These calculated values have been blurred a little, so none is exact.

Checked the approximate r2SCAN+rVV10 with HSE06 band edges valence band offset ΔEv (positive if lower in MoSTe) for a vertical MoSTe/MoTe2 heterostructure of monolayers (remark: this method failed a lab check: barrier for holes) and got about -0.40 eV.
Question: For substitutional As on Ge or Si sites at the Si0.75Ge0.25/Si(110) interface (1.19×10¹⁴ atoms/cm²) (remark: the alloy is an ordered stand-in), what is the solute partitioning energy from silicon into Si0.75Ge0.25 in approximate DFT (r2SCAN)? Answer: about -0.1 eV.
Approximate r2SCAN+rVV10 with HSE06 band edges | phosphorene on MoSeS (remark: this method failed a lab check: barrier for holes) | valence band offset ΔEv (positive if lower in phosphorene) | about -0.9 eV
The predicted valence band offset ΔEv (positive if lower in SbI3) for a vertical SbI3/PbFI heterostructure of monolayers (remark: this method failed a lab check: barrier for holes), using approximate r2SCAN+rVV10 with HSE06 band edges, is about -0.30 eV.
For substitutional Te on Ge or Si sites at the Si0.5Ge0.5/Si(110) interface (1.19×10¹⁴ atoms/cm²) (remark: the alloy is an ordered stand-in), the segregation energy from bulk Si0.5Ge0.5 expected from approximate DFT (r2SCAN) is 0.1 eV.
Checked the approximate hybrid DFT (HSE06) binding energy for Fermi energy at mid-gap (positive = bound) for Cl on O's site next to Li on Ga's site in beta-Ga2O3 (C2/m) and got 1.9 eV.
We report the approximate hybrid DFT (HSE06) binding energy for Fermi energy at the valence band edge (positive = bound) for B on Si's site next to B on Si's site in 4H-SiC (P63mc) as about 0.69 eV.
Checked the approximate hybrid DFT (HSE06) ΔEm ([1 1 -1] direction) for diffusion of the Y_Sc-v_Sc complex in bixbyite scandium sesquioxide (3- charge state) and got 2.73 eV.
Going by approximate r2SCAN+rVV10 with HSE06 band edges, the conduction band offset ΔEc (positive if lower in SnS2) for a vertical MgI2/SnS2 heterostructure of monolayers should be 2.36 eV.
Property: ΔEm ([0 1 0] direction); system: diffusion of the C_O-v_O complex in θ-aluminum(III) oxide (2- charge state) (remark: At the highest saddle the closed shell isn't the lowest electronic state); approximate DFT (r2SCAN) value: 3.71 eV.
The entry for the In-for-Si substitution in layer 3 of a-Ti0.50(Si,Ge)0.50/Si0.5Ge0.5 interface sample 10 (site 1, NN: 2 Ge + 2 Si) records the approximate r2SCAN (VASP, relaxed) E_seg relative to the bulk as about -0.6 eV.
Approximate PBE0 predicts the binding energy for C_O⁶⁺ + Ti_Hf⁰ → (C_O–Ti_Hf)⁶⁺ (positive = bound) for a pair made of a Ti dopant on a Hf site and a C dopant on an O site in monoclinic hafnium(IV) oxide (#14) (remark: C_O–Ti_Hf(+6) may not be converged; the host may rearrange around C_O(+6); C_O(+6) may not be converged) to be 0.70 eV.
